Compound & Space group & Functional & Imaginary permittivity ε″ at 633 nm \\
\hline
Pt$_4$Co$_4$W & #139 & ML-r2SCAN & 38.3 \\